tetragonal RbLiTa2O6 (space group P4/mmm, tetragonal) | ML-r2SCAN | bulk modulus B0 201 GPa
orthorhombic Sr2CdO3(103) slab (space group Immm, orthorhombic) | ML-r2SCAN+U+rVV10 | ionisation energy 3.9 eV
Zr (0001) contact to ML GeS | ML-r2SCAN+rVV10 with HSE06 band edges (remark: this method failed a lab check) | electron barrier height 1.3 eV
Ibam Ba2ZnSb2(010) on R3m InGaZnO4(11-20) | ML-r2SCAN+rVV10 (remark: this method failed a lab check) | work of separation (WoS) 1.1 J m-2
monoclinic Pb3Ga10GeO20 (space group C2/m, monoclinic), O self-interstitial (O_i), under the most favorable growth conditions for the defect | ML-r2SCAN with HSE06 band edges (remark: further charges may be stable) | midgap formation energy 1.9 eV
orthorhombic ScCuZn4 (space group Cmcm, orthorhombic), paired Zn-on-Sc and Sc-on-Zn antisites, charge: 0 | ML-r2SCAN | total energy change on exchanging the positions of two nearby atoms 1.3 eV
Cs8AuRh3In8 (space group P2/c) | ML-r2SCAN | predicted energy gap 0.1 eV
MnAu6Zn (space group Pcca), (012) surface | ML-r2SCAN | work function Φ 4.8 eV
orthorhombic Cd2AsI(010) slab (space group Pna2_1, orthorhombic) | ML-r2SCAN+rVV10 | ionisation energy 5.6 eV
monoclinic Sr4GeN4 (space group P2_1/c, monoclinic), neutral missing N atom (VN), N-rich conditions | ML-r2SCAN | defect formation energy 1.7 eV
tetragonal LaPdGe5 (space group P4/mmm, tetragonal), neutral missing Ge atom (VGe), Ge-rich conditions | ML-PBEsol | defect formation energy 0.0 eV
film of Na (110) on Ta2O5 (110) (B-type pentoxide type) | ML-r2SCAN+rVV10 with HSE06 band edges | electron barrier height 0.6 eV
ZnNiVO(AsO4)2 (space group I4/mmm) | ML-r2SCAN+U | electron band mass 5 m0
orthorhombic Ni3In3P4 (space group Pmn2_1, orthorhombic) | ML-r2SCAN+rVV10 | ΔEf -0.3 eV/atom
triclinic Cs2TiCdSnS5 (space group P1, triclinic) | ML-r2SCAN+rVV10 | electron band mass 4 m0
I-4 ZnAl2Te4(100) on Pnma Pt2Ge3(100) | ML-r2SCAN+rVV10 (remark: this method failed a lab check) | work of separation (WoS) 1.0 J m-2
Cu6Zn5Al (space group Cmmm) | ML-PBEsol | bulk resistivity at room temperature 4.5 μΩ·cm
tetragonal Y2CoAl8 (space group P4/mmm, tetragonal) | ML-r2SCAN (remark: without LO-TO splitting) | top zone-centre optical mode 364 cm^-1
a-Sn–In–Hf–O (16.5 at.% Sn, 10.5 at.% In, 8.1 at.% Hf and 64.9 at.% O) | ML-r2SCAN with HSE06's shift (remark: a learned potential made the glass; this method failed a lab check) | predicted Tauc band gap 2.8 eV
a-Ba–Hf–Y–O–N (24.9 at.% Ba, 11.8 at.% Hf, 7 at.% Y, 51.3 at.% O and 5.1 at.% N) | ML-r2SCAN with HSE06's shift (remark: a learned potential made the glass; this method failed a lab check) | predicted Tauc band gap 3.7 eV
orthorhombic GaSiP3(001) slab (space group Pnma, orthorhombic) | ML-r2SCAN | ionisation energy 5.0 eV
triclinic Cd4Br4ClF3 (space group P-1, triclinic) | ML-HSE06 | predicted energy gap 3.7 eV
Mn2FeAsO6 (space group P21/c) | ML-r2SCAN (remark: without LO-TO splitting) | top zone-centre optical mode 713 cm^-1
Lu2Ge2O7 (space group Fd-3m), (110) surface, from the bulk band edges | ML-r2SCAN | ionisation energy 6.5 eV